Values estimated by a neural network for materials that may not exist:

Ca6ZrSe8 (space group No. 225), V_Zr^×, at the Zr-rich extreme by ML-r²SCAN+rVV10 -> formation energy 9.2 eV
ordered FeAs0.25P0.75 (space group No. 6), V_P^×, at the P-rich extreme by ML-r²SCAN+rVV10 -> formation energy 2.5 eV
Li2GeN2 (space group No. 14), V_Ge^×, at the Ge-rich extreme by ML-r2SCAN meta-GGA -> formation energy 5.0 eV
Fe3PtTe (space group No. 221), V_Fe^×, at the Fe-rich extreme by ML-r2SCAN meta-GGA -> formation energy 0.0 eV
Ca5Ag4Zn (space group No. 12), V_Ca^×, at the Ca-rich extreme by ML-r2SCAN meta-GGA -> formation energy 1.4 eV
Zr24MnTe47 (space group No. 1), V_Te^×, at the Te-rich extreme by ML-r2SCAN meta-GGA -> formation energy 2.3 eV
SrAg2Pt3 (space group No. 191), V_Ag^×, at the Ag-rich extreme by ML-r2SCAN meta-GGA -> formation energy 0.8 eV
AgCuAl2S4 (space group No. 121), V_S^×, at the S-rich extreme by ML-r2SCAN meta-GGA -> formation energy 2.9 eV
RuB4 (space group No. 1), V_Ru^×, at the Ru-rich extreme by ML-r2SCAN meta-GGA -> formation energy 3.3 eV
Hf2Th3Al2C4 (space group No. 3), V_C^×, at the C-rich extreme by ML-r2SCAN meta-GGA -> formation energy 1.7 eV
CaThS3 (space group No. 62), V_S^×, at the S-rich extreme by ML-r²SCAN+rVV10 -> formation energy 4.4 eV
FePS4 (space group No. 63), V_P^×, at the P-rich extreme by ML-r²SCAN+U -> formation energy 2.8 eV
Sm2O3 (space group No. 14), V_O^×, at the O-rich extreme by ML-r2SCAN meta-GGA -> formation energy 6.7 eV
ordered Mg0.5Zn0.5O (space group No. 225), V_Mg^×, at the Mg-rich extreme by ML-r2SCAN meta-GGA -> formation energy 7.9 eV
Pd5ScP (space group No. 117), V_P^×, at the P-rich extreme by ML-r2SCAN meta-GGA -> formation energy 2.8 eV
Sc3Pd12Fe (space group No. 123), V_Pd^×, at the Pd-rich extreme by ML-r2SCAN meta-GGA -> formation energy 1.4 eV
MAX-phase Ti2GaN, V_Ga^×, at the Ga-rich extreme by ML-r2SCAN meta-GGA -> formation energy 2.8 eV
CeZrIn6 (space group No. 123), V_Zr^×, at the Zr-rich extreme by ML-r2SCAN meta-GGA -> formation energy 1.6 eV
SrScAgAl (space group F-43m), neutral Ag vacancy, Ag-rich by ML-r2SCAN meta-GGA -> formation energy 0.7 eV
YFe4Al2 (space group No. 58), V_Fe^×, at the Fe-rich extreme by ML-r2SCAN meta-GGA -> formation energy 1.7 eV
Ti5CrCo6 (space group Cmmm), neutral Ti vacancy, Ti-rich by ML-r2SCAN meta-GGA -> formation energy 2.9 eV
Mg3Mo (space group No. 63), V_Mo^×, at the Mo-rich extreme by ML-r²SCAN+rVV10 -> formation energy 1.5 eV
Sc4TiNi5 (space group No. 123), V_Sc^×, at the Sc-rich extreme by ML-r2SCAN meta-GGA -> formation energy 2.2 eV
Ir2Se (space group No. 55), V_Ir^×, at the Ir-rich extreme by ML-r2SCAN meta-GGA -> formation energy 0.5 eV
Cu2HgSnS4 (space group No. 121), V_S^×, at the S-rich extreme by ML-r2SCAN meta-GGA -> formation energy 1.4 eV
Hf5C4N (space group No. 71), V_N^×, at the N-rich extreme by ML-r2SCAN meta-GGA -> formation energy 3.6 eV
La6Zn4GaCu5Ni (space group No. 8), V_Zn^×, at the Zn-rich extreme by ML-r²SCAN+rVV10 -> formation energy 1.1 eV
Ba3V2ZnSiO8 (space group Imma), neutral V vacancy, V-rich by ML-r2SCAN meta-GGA -> formation energy 1.0 eV
MgPd2Bi (space group No. 123), V_Pd^×, at the Pd-rich extreme by ML-r2SCAN meta-GGA -> formation energy 0.5 eV
Ni4Hf7Ge6 (space group No. 229), V_Ge^×, at the Ge-rich extreme by ML-r2SCAN meta-GGA -> formation energy 2.6 eV
LiHoCdP2 (space group No. 62), V_P^×, at the P-rich extreme by ML-r²SCAN+rVV10 -> formation energy 2.8 eV
Mg3Sc2Zn6N8 (space group P-3m1), neutral N vacancy, N-rich by ML-r2SCAN meta-GGA -> formation energy 1.2 eV